tetragonal MnScSb$_2$ (P4/nmm, #129) by ML-r2SCAN → predicted band gap 0.00 eV